Machine-learning estimates, not calculations

wurtzite zinc oxide (P63mc), zinc-site sodium neighboring zinc-site cadmium
functional: ML-estimated HSE06
remark: shallow levels aren't counted
trap level E_t − E_v (0/−1): 0.88 eV

cuprite cuprous oxide, nickel interstitial defect neighboring a manganese interstitial defect
functional: ML-predicted HSE06
pairing energy (> 0 is attractive) for Mn_{i}^{+1} + Ni_{i}^{0} → (Mn_{i}–Ni_{i})^{+1}: 0.42 eV

4H-silicon carbide (P63mc), silicon-site vanadium neighboring silicon-site vanadium
functional: estimated HSE06
remark: shallow levels aren't counted
trap level E_t − E_v (+1/0): 0.93 eV

alpha-Al2O3 (R-3c), As on O's site next to N on O's site
functional: ML-HSE06
pairing energy (> 0 is attractive) for As_{O}^{-1} + N_{O}^{-1} → (As_{O}–N_{O})^{-2}: -0.3 eV

cubic yttrium oxide, yttrium-site silicon neighboring yttrium-site sodium
functional: ML-HSE06
pairing energy (> 0 is attractive) for Na_{Y}^{-2} + Si_{Y}^{+1} → (Na_{Y}–Si_{Y})^{-1}: 0.83 eV

ZnS (F-43m), As migration by the vacancy mechanism, zinc-blende, on S's site, paired with a vacancy of S, charge 0
functional: ML-predicted r2SCAN
migration barrier: 2.21 eV

zinc-blende boron arsenide, vacancy on the arsenic sublattice neighboring boron-site rhenium
functional: ML-HSE06
pairing energy (> 0 is attractive) for Re_{B}^{0} + V_{As}^{-1} → (Re_{B}–V_{As})^{-1}: 2.79 eV

bixbyite indium oxide, oxygen-site sulfur neighboring oxygen-site iodine
functional: ML-HSE06
pairing energy (> 0 is attractive) for I_{O}^{+1} + S_{O}^{+4} → (I_{O}–S_{O})^{+5}: -0.71 eV

wurtzite gallium nitride (P63mc), native gallium interstitial neighboring gallium-site tungsten
functional: ML-predicted HSE06
remark: shallow levels aren't counted
trap level E_t − E_v (+5/+4): 0.44 eV

hexagonal lanthanum oxide (P-3m1), lanthanum-site silicon neighboring oxygen-site carbon
functional: estimated HSE06
pairing energy (> 0 is attractive) for Fermi level at the conduction band minimum: 0.94 eV

wurtzite beryllium oxide, lithium interstitial defect neighboring oxygen-site gallium
functional: ML-estimated HSE06
pairing energy (> 0 is attractive) for Ga_{O}^{+3} + Li_{i}^{+1} → (Ga_{O}–Li_{i})^{+4}: -1.25 eV

wurtzite aluminum nitride (P63mc), nickel interstitial defect neighboring aluminum-site calcium
functional: ML-HSE06
remark: shallow levels aren't counted
trap level E_t − E_v (+1/0): 1.89 eV

fcc aluminum (Fm-3m), migration of the Lu_{Al}–V_{Al} pair
functional: ML-predicted r2SCAN
migration barrier: 1.47 eV

alpha-quartz germanium dioxide, hydrogen interstitial defect neighboring germanium-site magnesium
functional: ML-predicted HSE06
remark: shallow levels aren't counted
trap level E_t − E_v (+1/0): 1.85 eV

zinc-blende boron nitride, manganese interstitial defect neighboring a chlorine interstitial defect
functional: ML-estimated HSE06
pairing energy (> 0 is attractive) for Cl_{i}^{0} + Mn_{i}^{0} → (Cl_{i}–Mn_{i})^{0}: 2.11 eV

cubic scandium oxide, lithium interstitial defect neighboring scandium-site yttrium
functional: ML-HSE06
pairing energy (> 0 is attractive) for Y_{Sc}^{0} + Li_{i}^{-1} → (Y_{Sc}–Li_{i})^{-1}: 0.52 eV

zinc-blende gallium phosphide (F-43m), interstitial arsenic (As_{i}) diffusion, charge state +1
functional: ML-estimated r2SCAN
migration barrier: 0.64 eV

WSe2 (P63/mmc), Ga migration by the interstitial mechanism, bulk 2H, charge +1
functional: ML-estimated r2SCAN
migration barrier: 1.41 eV

alpha-calcium fluoride, calcium-site carbon neighboring calcium-site silver
functional: surrogate HSE06
pairing energy (> 0 is attractive) for neutral defects: 3.44 eV

zinc-blende Si0.5Ge0.5, germanium-site gallium neighboring silicon-site arsenic, an ordered alloy
functional: ML-estimated HSE06
pairing energy (> 0 is attractive) for neutral defects: 1.71 eV

beta-silicon nitride, silicon-site gallium neighboring silicon-site beryllium
functional: ML-HSE06
pairing energy (> 0 is attractive) for Be_{Si}^{-2} + Ga_{Si}^{-1} → (Be_{Si}–Ga_{Si})^{-3}: -1.26 eV

diamond cubic silicon, sodium interstitial defect neighboring a single vacancy
functional: ML-estimated HSE06
pairing energy (> 0 is attractive) for V_{Si}^{-2} + Na_{i}^{+1} + e⁻ → (V_{Si}–Na_{i})^{-2}: 1.46 eV

rhombohedral lanthanum aluminate, vacancy on the aluminum sublattice neighboring lanthanum-site gallium
functional: ML-predicted HSE06
remark: shallow levels aren't counted
trap level E_t − E_v (−3/−5): 5.1 eV

polar orthorhombic hafnium oxide (Pca21), interstitial indium (In_{i}) diffusion, charge state +3
functional: ML-predicted HSE06
migration barrier: 2.17 eV

zinc-blende gallium antimonide (F-43m), antimony-site tellurium neighboring gallium-site calcium
functional: ML-HSE06
pairing energy (> 0 is attractive) for Ca_{Ga}^{-1} + Te_{Sb}^{+1} → (Ca_{Ga}–Te_{Sb})^{0}: 0.55 eV

monoclinic zirconia, oxygen-site tellurium neighboring zirconium-site scandium
functional: ML-predicted HSE06
pairing energy (> 0 is attractive) for Sc_{Zr}^{-1} + Te_{O}^{0} → (Sc_{Zr}–Te_{O})^{-1}: 0.43 eV

2H-molybdenum disulfide, sulfur-site selenium neighboring molybdenum-site arsenic
functional: estimated HSE06
pairing energy (> 0 is attractive) for As_{Mo}^{0} + Se_{S}^{0} → (As_{Mo}–Se_{S})^{0}: 0.02 eV

diamond-cubic carbon (Fd-3m), migration of the Pt_{C}–V_{C} pair, charge state -2
functional: ML-estimated HSE06
migration barrier: 8.33 eV

tetragonal strontium titanate, hydrogen interstitial defect neighboring strontium-site aluminum
functional: surrogate HSE06
remark: shallow levels aren't counted
trap level E_t − E_v (+2/+1): 3.38 eV

α-quartz silica (P3221), migration of the As_{O}–V_{O} pair, charge state +1
functional: ML-HSE06
migration barrier: 4.17 eV

rutile tin dioxide (P42/mnm), tin-site scandium neighboring tin-site manganese
functional: ML-HSE06
pairing energy (> 0 is attractive) for neutral defects: 0.98 eV

zinc-blende ZnTe (F-43m), interstitial zirconium (Zr_{i}) diffusion, charge state +4
functional: ML-estimated HSE06
migration barrier: 1.67 eV